Estimates for ideal, clean interfaces

LaMg(110) (Pm-3m) grown on SrRuO3(100) (Pnma) by estimated r2SCAN+rVV10 -> work of separation 4.1 J/m²
Th(110) (Fm-3m) grown on MoC(11-20) (P-6m2) by estimated r2SCAN+rVV10 -> work of separation 4.2 J/m²
Fe(110) (Im-3m) grown on CuGaO2(11-20) (R-3m) by estimated r2SCAN+rVV10 (remark: this method failed a lab check: work of separation) -> work of separation 1.9 J/m²
TaN(10-10) (P-6m2) grown on BaTe3(001) (P-421m) by estimated r2SCAN+rVV10 (remark: this method failed a lab check: work of separation) -> work of separation 0.3 J/m²
Th(111) (Fm-3m) grown on SrBiO3(010) (P21/c) by estimated r2SCAN+rVV10 (remark: this method failed a lab check: work of separation) -> work of separation 4.4 J/m²
NbC(100) (Fm-3m) grown on KrF2(112) (I4/mmm) by estimated r2SCAN+rVV10 (remark: this method failed a lab check: work of separation) -> work of separation 2.8 J/m²
CuTe(001) (Pmmn) grown on NbN(100) (Fm-3m) by estimated r2SCAN+rVV10 -> work of separation 1.1 J/m²
TiRe(110) (Pm-3m) grown on ZrB2(10-11) (P6/mmm) by estimated r2SCAN+rVV10 -> work of separation 5 J/m²
Ti3AlC(100) (Pm-3m) grown on Sr3Sn2O7(100) (Cmcm) by estimated r2SCAN+rVV10 (remark: this method failed a lab check: work of separation) -> work of separation 1.8 J/m²
Im-3m Na(100) on Fm-3m BaSe(100) by estimated r2SCAN+rVV10 (remark: this method failed a lab check: work of separation) -> work of separation 0.3 J/m²
Fm-3m Al(100) on F-43m BAs(110) by estimated r2SCAN+rVV10 (remark: this method failed a lab check: work of separation) -> work of separation 1.7 J/m²
Rh(111) coating on rock salt-type VC(001) by estimated r2SCAN+rVV10 (remark: this method has passed no lab check, and failed one on pairs that react) -> work of separation 3.5 J/m²
Ir(110) (Fm-3m) grown on ScB2(0001) (P6/mmm) by estimated r2SCAN+rVV10 -> work of separation 5.8 J/m²
W2C(010) (Pbcn) grown on BaTe3(100) (P-421m) by estimated r2SCAN+rVV10 (remark: this method failed a lab check: work of separation) -> work of separation 2.5 J/m²
I4/mmm VNi3(112) on P63/mmc MoS2(0001) by estimated r2SCAN+rVV10 (remark: this method failed a lab check: work of separation) -> work of separation 1.4 J/m²
V2AlC(0001) (P63/mmc) grown on ZnS(0001)A (P63mc) [4H polytype] by estimated r2SCAN+rVV10 (remark: this method failed a lab check: work of separation) -> work of separation 2.1 J/m²
Be(0001) on LaInO3(100) (orthorhombic perovskite structure) by estimated r2SCAN+rVV10 (remark: this method failed a lab check: a work of adhesion's change between two substrates) -> work of separation 1.9 J/m²
Pm-3m TmIn3(111) on Fm-3m Ag(111) by estimated r2SCAN+rVV10 -> work of separation 1.8 J/m²
Cmc21 Si2N2O(010) on R-3 NiTiO3(0001) by estimated r2SCAN+rVV10 -> work of separation 2.2 J/m²
FeAs2(101) (Pnnm) grown on BaSnO3(100) (Pm-3m) by estimated r2SCAN+rVV10 -> work of separation 1.8 J/m²
R32 Ni3S2(01-12) on Pm-3m SrTl(110) by estimated r2SCAN+rVV10 -> work of separation 2.2 J/m²
Ir2Si(010) (Pnma) grown on CaF2(110) (Fm-3m) by estimated r2SCAN+rVV10 (remark: this method failed a lab check: work of separation) -> work of separation 0.5 J/m²
W(111) (Im-3m) grown on TiTe2(0001) (P-3m1) by estimated r2SCAN+rVV10 -> work of separation 1.9 J/m²
W(110) (Im-3m) grown on CaMg2Bi2(0001) (P-3m1) by estimated r2SCAN+rVV10 (remark: this method failed a lab check: work of separation) -> work of separation 2 J/m²